# Estimates from a network trained on simulations for materials that may not exist

Formula  Theory  Remark  Result
monolayer GeSe supported on Cu(110)  ML-r2SCAN+rVV10 with HSE06 band edges  this method failed a lab check  electron barrier 0.86 eV
amorphous Hf₀.₃₈Zr₀.₃₆Si₀.₂₆O₁.₈₃N₀.₁₂  ML-r2SCAN  a learned potential made the glass  static dielectric constant 15.9